Predictions of a model fitted to DFT for known or invented materials (not first-principles results):

ML-r²SCAN+rVV10 gives the (021) surface of RhAl$_6$ [Cmcm] a work function of 4.31 eV.